{"formula": "TaN(100)/1L-MoSi2N4", "xc": "ML-r2SCAN+rVV10", "unrelaxed work of separation [J/m²]": 0.85}